Estimates from a network trained on simulations for possibly hypothetical materials (not simulated directly).

[ML-r2SCAN] Zr2Tc3Cr (110) surface (P4332, #212): vacuum work function = 3.9 eV
[an ML model of the study of adsorption in HSE06+D4 (starting from r2SCAN's structures)] Mn6Al5Si6 (103) surface (I4/mmm, #139): ΔE_ads of H (HSE06-D4) = -0.8 eV
[ML-r2SCAN] Ca5HfAl2S3O19 (P-421m, #113): K0 = 115 GPa
[ML-r2SCAN, quasi-harmonic to first order] NiRuP4 (P2/m, #10): average linear CTE at 300 K (r2SCAN) = 7 10⁻⁶/K
[ML-r2SCAN] TaCr2/InGaP2(110): interface energy per unit area = 0.7 J m-2
[ML-r2SCAN+U] NaTi2Br6 (C2/m): ΔEf = -1.5 eV per atom
[ML-r2SCAN with HSE06 band edges] ZnGa2O4 (Fd-3m, #227), Ru_Zn (remark: further charges may be stable): (-/0) CTL above the VBM = 4.6 eV
[an ML model of a dielectric-dependent hybrid+SOC] junction between LaInO3 and SrHfO3 grown on PrScO3(001) (remark: this method failed a lab check): VBO (LaInO3 relative to SrHfO3) = 0.8 eV
[ML-r2SCAN] a-SiO2/a-HfO2 heterostructure with a ternary oxide interlayer of 75 cation% Ge and 25 cation% Li (remark: a learned potential made the glass; this method failed a lab check; the HfO2 is largely crystalline): threshold voltage shift ΔVth = -0.39 V
[an ML model of the study of a defect (r2SCAN+rVV10, against HSE06's band edges, with one trapped carrier's self-interaction removed)] Mg4ZnSe5 (R3m), Na on Zn's site (remark: further charges may be stable): mid-gap defect formation energy in the most favourable chemical-potential limit = 0.4 eV
[ML-r2SCAN] Sr3Mg2Mn9 (100) surface (Immm, #71): vacuum work function = 3.1 eV
[ML-r2SCAN+rVV10 with HSE06 band edges] film of cubic TmMg(111) on monoclinic ZrO2(110) (remark: this method failed a lab check; 4f levels left out): ΦBn = 0.6 eV
[ML-r2SCAN+rVV10] Rb2PbHgI6 (P1): me* = 0.6 m₀
[ML-r2SCAN] V3Cu2HgPSe7 (R-3m, #166): αV/3 at 300 K = 13 10⁻⁶/K
[ML-r2SCAN] Er2O2(CN2) (Fmmm, #69), (113) face (remark: 4f levels left out): valence band maximum below the vacuum level = 5.4 eV
[ML-r2SCAN+rVV10] bilayer GeTeSe4 (remark: this method failed a lab check): separation energy per unit area = 0.28 J m-2
[ML-HSE06+SOC] junction between CdTe and HgZnTe (Hg fraction 0.4375) grown on CdTe(001) (remark: this method failed a lab check): CBO (Hg0.4375Zn0.5625Te relative to CdTe) = -0.3 eV
[ML-r2SCAN+rVV10] amorphous Zn58In21Ga19Si2 oxide (remark: a learned potential made the glass): E-modulus = 97 GPa
[ML-r2SCAN on a learned potential's paths] La4Y3Mg (P4/mmm, #123), La diffusion via vacancies, path: the easiest: migration energy barrier = 0.5 eV
[ML-r2SCAN] Nb3Ir gate electrode on a-ZrO2 (remark: a learned potential made the glass): rigid work of separation = 3.3 J m-2
[an ML model of a dielectric-dependent hybrid+SOC] junction between KTaO3 and Sr0.5Pb0.5Hf0.75Ge0.25O3 grown on LSAT(001) (remark: this method failed a lab check): VBO (KTaO3 relative to Sr0.5Pb0.5Hf0.75Ge0.25O3) = -1.3 eV
[ML-r2SCAN] HfRh6Sb (Cc, #9): intraband plasma frequency = 3.2 eV
[ML-r2SCAN+rVV10] SiAs9 (110) surface (C2/m, #12), from the bulk band edges: valence band maximum below the vacuum level = 5.0 eV
[ML-r2SCAN+rVV10] Si2S3 (C2/m, #12) (remark: without LO-TO splitting): highest phonon wavenumber at q = 0 (without LO–TO splitting) = 628 cm^-1